RbTlIn2Se4 [P4/nbm], Y_Rb, optimal growth conditions for forming the defect by ML-r2SCAN with HSE06 band edges (remark: further charges may be stable) → formation energy (charge -1, Fermi level at VBM) 4.4 eV
HgZnSi2As3P [Pc], Sn_As, optimal growth conditions for forming the defect by ML-r2SCAN with HSE06 band edges (remark: further charges may be stable) → formation energy (charge -1, Fermi level at VBM) 1.8 eV
BeSnP2 [I-42d], Al_Be, optimal growth conditions for forming the defect by ML-r2SCAN with HSE06 band edges (remark: further charges may be stable) → formation energy (charge -1, Fermi level at VBM) 3.4 eV
RbPb4(AsO4)3 [P6_3], As_Rb, optimal growth conditions for forming the defect by ML-r2SCAN with HSE06 band edges (remark: further charges may be stable) → formation energy (charge -1, Fermi level at VBM) 5.6 eV
AlPS4 [P-42c], F_S, optimal growth conditions for forming the defect by ML-r2SCAN+rVV10 with HSE06 band edges (remark: further charges may be stable) → formation energy (charge -1, Fermi level at VBM) 3.8 eV
MgP2 [P4_32_12], V_P, optimal growth conditions for forming the defect by ML-r2SCAN with HSE06 band edges (remark: further charges may be stable) → formation energy (charge -1, Fermi level at VBM) 3.6 eV
Ag2ZnIn2S5 [Cm], Er_Zn, optimal growth conditions for forming the defect by ML-r2SCAN with HSE06 band edges (remark: further charges may be stable) → formation energy (charge -1, Fermi level at VBM) 3.5 eV
RhSbSe [P2_13], N_Se, optimal growth conditions for forming the defect by ML-r2SCAN with HSE06 band edges (remark: further charges may be stable) → formation energy (charge -1, Fermi level at VBM) 4.5 eV
As2OS2 [P-1], S_As, optimal growth conditions for forming the defect by ML-r2SCAN+rVV10 with HSE06 band edges (remark: further charges may be stable) → formation energy (charge -1, Fermi level at VBM) 2.9 eV
Sr2SiO4 [P21/c], N on O's site, in the growth that favours it most by ML-r2SCAN with HSE06 band edges (remark: further charges may be stable) → formation energy (charge -1, Fermi level at VBM) 4.7 eV
AgMg2AlTe4 [I-42m], Al_Mg, optimal growth conditions for forming the defect by ML-r2SCAN+rVV10 with HSE06 band edges (remark: further charges may be stable) → formation energy (charge -1, Fermi level at VBM) 3.7 eV
Zn4Se3O [P-43m], O_Zn, optimal growth conditions for forming the defect by ML-r2SCAN with HSE06 band edges (remark: further charges may be stable) → formation energy (charge -1, Fermi level at VBM) 3.9 eV
Rb2Pd3PtO6 [R-3m], Rb vacancy, in the growth that favours it most by ML-r2SCAN with HSE06 band edges (remark: further charges may be stable) → formation energy (charge -1, Fermi level at VBM) 1.4 eV
BaTa2O6 [C2/m], Ba_i, optimal growth conditions for forming the defect by ML-r2SCAN with HSE06 band edges (remark: further charges may be stable) → formation energy (charge -1, Fermi level at VBM) 9.4 eV
Ag2MgSiSe4 [I-42m], Ag vacancy, in the growth that favours it most by ML-r2SCAN+rVV10 with HSE06 band edges (remark: further charges may be stable) → formation energy (charge -1, Fermi level at VBM) 0.8 eV
HfO2 [Pca2_1], Fe_Hf, optimal growth conditions for forming the defect by ML-r2SCAN with HSE06 band edges (remark: further charges may be stable) → formation energy (charge -1, Fermi level at VBM) 3.7 eV